Estimates for ideal, clean interfaces

Crystal & Theory & Interface separation energy [J/m^2] \\
\hline
bct In (101) covered by FeSi-type PdGa (110) & surrogate r2SCAN+rVV10 & 2.17 \\
trigonal MgI2 (0001) covered by tetragonal Cu2ZnSiTe4 (110) & surrogate r2SCAN+rVV10 & 0.14 \\
hexagonal MoP (10-11) covered by tetragonal NbP (101) & surrogate r2SCAN+rVV10 & 3.34 \\
Pm-3m TiRe(110) on P6/mmm LaGa2(0001) & surrogate r2SCAN+rVV10 & 3.7 \\